# Machine-learning estimates for possibly hypothetical materials (not simulated directly)

[ML-r²SCAN] lithium lutetium fluoride (LiLuF₄) (C2) (remark: without LO-TO splitting): highest zone-center phonon = 520 cm-1
[ML-r2SCAN with HSE06 band edges] Sc2MoO5 (P-1), Mo on Sc's site (remark: further charges may be stable): transition level above valence band (+1/0) = 1.28 eV
[ML-HSE] ThCdS₃O₁₂ (P6₃/m): estimated band gap = 6.68 eV
[ML-r²SCAN] Ru₅Sn₂Ti₃Sr₁₀O₃₀ (P4/mmm): estimated band gap = 0.00 eV
[ML-r²SCAN] Rh₆YSrB₄ (P3): estimated band gap = 0.00 eV
[ML-r2SCAN+rVV10] VMgS₂ (P4/mmm): static dielectric constant = 11.8
[ML-r2SCAN with HSE06 band edges] BaLa2O4 (Pnma), Ba vacancy (remark: further charges may be stable): transition level above valence band (0/-1) = 0.75 eV
[ML-r²SCAN] CuIrMg (Immm): resistivity at 300 K = 13.2 μΩ cm